- intermetallic Nb6W5Ni (Immm): ML-r2SCAN meta-GGA width of the hyperbolic region 0.000 eV
- intermetallic Mg5HfCo6 (Cmmm): ML-r2SCAN meta-GGA density of states at the Fermi energy including spin-orbit interaction 0.530 per eV per atom
- Rh3B (rhodium boride) (Pnma): ML-r2SCAN meta-GGA average imaginary part of the interband relative permittivity (800–2500 nm) 74.9
- LaGaCu6Ag6Sn4 (P2): ML-r2SCAN meta-GGA elastic stiffness constant C66 33.4 GPa